Crystal  Space group  Functional  Static k value
Ca5In2Sb6  Pbam  ML-r2SCAN and r2SCAN+rVV10  20.0
CaO$_{8}$Ta$_{2}$Ti  P$\bar{4}$2$_{1}$m  ML-DFT-HSE06  94
Mn$_{3}$O$_{9}$Pb$_{2}$Zn  P$\bar{1}$  ML-PBEsol+U  34.7
Ag$_{2}$EuS$_{4}$Si  I222  ML-r2SCAN+rVV10  12.1
MnO$_{22}$Tl$_{4}$W$_{7}$  P$\bar{1}$  ML-r2SCANh  24.0
SrCr2S4  Pmmn  ML-r2SCAN and HSE06  10.4
AgAlSTe  Cc  ML-DFT-r2SCAN  9.0
Ca$_{3}$O$_{10}$WZr$_{2}$  R$\bar{3}$c  ML-DFT-HSE06  58.4
BaIrO$_{6}$V  P312  ML-r2SCAN+U and HSE06  22.3
Zn4Se3S  P-43m  ML-DFT-r2SCAN  9.4
CuNi$_{2}$O$_{6}$Si  P2$_{1}$/c  ML-r2SCAN+U and HSE06  13.8
SrHPO$_{3}$·H$_{2}$O  P2$_{1}$/c  ML-DFT-r2SCAN  6.6
F$_{2}$Fe$_{2}$OPb$_{2}$Se$_{2}$  I4/mmm  ML-r2SCAN and HSE06  49.8
CdGd$_{2}$O$_{6}$Zr  Ibca  ML-DFT-HSE06  16.2
K$_{2}$O$_{2}$  P6$_{3}$/mmc  ML-DFT-r2SCAN  6.09
Na$_{3}$PuS$_{8}$Sc$_{3}$  R$\bar{3}$m  ML-DFT-r2SCAN  15.2